Read every value below as a machine-learned estimate of what the stated method would give, not as a calculation or measurement. Some random noise has been added.

The estimated hybrid DFT (HSE06) E<sub>bind</sub> for neutral pair from neutral constituents (energy released on pairing) for the Zn-Cl pair (Zn<sub>i</sub>–Cl<sub>Ge</sub>) in diamond-cubic germanium (Fd-3m) is 2.46 eV.
System: the zinc–gold complex (Zn_Ge–Au_i) in germanium (Ge); functional: estimated hybrid DFT (HSE06); binding energy (positive if they attract) (between neutral defects): 1.2 eV.
Based on estimated hybrid DFT (HSE06), the binding energy (positive if they attract) (between neutral defects) for a substitutional carbon impurity paired with interstitial chlorine in Si-I is estimated at 0.52 eV.
When a platinum dopant on a germanium site complexed with an indium dopant on a silicon site (Pt_Ge–In_Si) in zinc-blende Si0.5Ge0.5 (ordered alloy phase) is treated with estimated hybrid DFT (HSE06), the association energy (neutral defects, positive means attraction) is 0.21 eV.
Estimated hybrid DFT (HSE06) | the Cl_i-Ta_i complex in Ge (germanium) | E_b for neutral defects (> 0 is attractive) | 0.34 eV
If you need the incremental interstitial binding energy for the iron interstitial bound to a monovacancy with four Sb substituted in its first shell in diamond-cubic Ge (Fd-3m, #227) (remark: all defects neutral), estimated hybrid DFT (HSE06) gives about 2.1 eV.
We report the estimated hybrid DFT (HSE06) interstitial trapping energy (energy before capture minus energy after, neutral charge states throughout) for the hydrogen interstitial attached to a vacancy decorated with three Te on adjacent substitutional sites in α-germanium as 1.93 eV.
